The ML-estimated modulus of compression of Re₇B₂.₈O₀.₂ is on the order of 385 GPa.
The ML-estimated Debye temperature of Ag₂Hg₀.₈Cd₀.₂I₄ is on the order of 90.4 kelvins.
The ML-estimated formation enthalpy per atom of Nb2.29Ni10.71 is on the order of -0.25 eV/at..
The ML-estimated high-frequency dielectric constant of LiHoO2 is on the order of 3.22.
The ML-estimated volume per atom V₀ of ErGa₂Co₂C is on the order of 13.3 Å^3.
The ML-estimated c-axis length of Lu26Mn8In9 (P4/mbm) is on the order of 7.07 Å.
The ML-estimated static dielectric constant of RbDy(WO₄)₂ is on the order of 8.3.
The ML-estimated resistivity of GdCo₁₀As₂ is on the order of 159 μΩ cm.